README: all listed values are machine-learned estimates of what the stated method would give and should not be cited as calculations or measurements. Some random noise has been added.

The ML-predicted r2SCAN value of the relaxed separation energy per unit area for the interface between Sn(100) and rock salt-type VC(001) containing P at 0.75 monolayer coverage (remark: not checked against measurements) is 0.12 J m⁻².
System: Nb(Ge)–Crᵢ in germanium; functional: ML-predicted HSE06; pairing energy (isolated defects minus complex) for neutral pair from neutral constituents: 2.0 eV.
ML-predicted r2SCAN predicts the relaxed adhesion energy (work per area to split the interface, minimized over which surface keeps the impurity) for Cr(110) bonded to rock salt-type NbN(001) with Al at 0.20 monolayer coverage in between (remark: not checked against measurements) to be about 1.9 J m⁻².
The ML-predicted r2SCAN number for the dopant segregation energy (best interface site relative to the semiconductor interior, negative if the interface is preferred) of an extra Co atom between lattice sites at the Si(110) face beneath a layer of NiGe (remark: an idealized interface) is about -1.9 eV.
The predicted relaxed interfacial work of separation for α-MoB-type WB(112) covered first with an amount of N equivalent to 1/3 ML and then with RuAl(110) (remark: this method has passed no lab check, and failed one on pairs that react), using ML-predicted r2SCAN+rVV10, is 3.5 J m⁻².
The entry for the NiAl(110)/rhombohedral oxyfluoride-type YOF(0001) junction incorporating 4.0e14 atoms/cm² of Mn (remark: this method failed a lab check: a work of adhesion's change between two substrates) records the ML-predicted r2SCAN+rVV10 impurity-modified work of separation as 0.9 J m⁻².
Method: ML-predicted r2SCAN; property: best-site segregation energy; structure: the Bi (arsenic type)/Ge(111) heterointerface hosting the Fe_i defect (remark: an idealized interface); value: -1.08 eV.
We consider the defect in diamond cubic Si (Fd-3m) made by adding a single Sc interstitial to a cluster of two Ge substituted next to a vacancy, for which the ML-predicted HSE06 trap binding energy (last interstitial only, all species neutral, positive if trapped) is 3.0 eV.
[ML-predicted HSE06] The pair binding energy (neutral pair from neutral constituents, energy cost of separating the pair) for a vacancy–Ru defect pair (V_Ca–Ru_i) in calcium difluoride (#225) is 10.0 eV.
In the case of a defect pair of barium substituting for germanium and lanthanum substituting for germanium in zincblende Si0.5Ge0.5 (#216, an ordered alloy), the binding energy (positive if they attract) (between neutral defects) from ML-predicted HSE06 is 1.00 eV.
According to ML-predicted r2SCAN, the dopant segregation energy for the amorphous ErLaO₃/Si(001) heterointerface hosting an extra Co atom between lattice sites (remark: an idealized interface; a learned potential made the glass) equals -0.9 eV.
